Estimates for ideal, clean interfaces

| Formula | Theory | Remark | Result |
|---|---|---|---|
| BaSe3(001) (P-421m) with a Ca4As2O(001) (I4/mmm) overlayer | ML-r2SCAN+rVV10 | - | work per unit area to separate the interface into two free surfaces 0.86 J/m^2 |
| Pbam Y4C5(110) on R-3m LiPb(10-11) | ML-r2SCAN+rVV10 | - | work per unit area to separate the interface into two free surfaces 1.42 J/m^2 |
| monazite-type LaPO4(001) covered by Ti(0001) | ML-r2SCAN+rVV10 | this method failed a lab check: a work of adhesion's change between two substrates | reversible work per unit area to separate the interface into two free surfaces 1.51 J/m^2 |
| Sc2Si2O7(110) (C2/m) with a NbIr(100) (P4/mmm) overlayer | ML-r2SCAN+rVV10 | this method failed a lab check: work of separation | work per unit area to separate the interface into two free surfaces 1.59 J/m^2 |
| LaSn3(111) (Pm-3m) with a C(0001) (P63/mmc) overlayer | ML-r2SCAN+rVV10 | - | work per unit area to separate the interface into two free surfaces 0.37 J/m^2 |
| CdSe(100) (F-43m) with an OsP2(101) (Pnnm) overlayer | ML-r2SCAN+rVV10 | - | work per unit area to separate the interface into two free surfaces 1.4 J/m^2 |
| VTc(111) (Pm-3m) with a Pa(110) (I4/mmm) overlayer | ML-r2SCAN+rVV10 | - | work per unit area to separate the interface into two free surfaces 5 J/m^2 |
| Al-terminated 211 MAX-type Ti2AlC(0001) covered by Fe(110) | ML-r2SCAN+rVV10 | this method has passed no lab check, and failed one on pairs that react | reversible work per unit area to separate the interface into two free surfaces 3.87 J/m^2 |